A fitted model's guesses for known or invented materials (not first-principles results).

| Formula | Symmetry | Theory | Remark | Result |
|---|---|---|---|---|
| tetragonal Be$_{5}$NiTe$_{6}$ | P4$_{2}$/mmc, no. 131 | ML-DFT (r2SCAN) | - | mean electron effective mass 0.83 electron masses |
| Co$_{2}$MnSi(211)/Cu$_{2}$CdGeTe$_{4}$(001) stack | - | ML-r²SCAN+rVV10 with HSE06 band edges | this method failed a lab check | electron barrier 0.29 eV |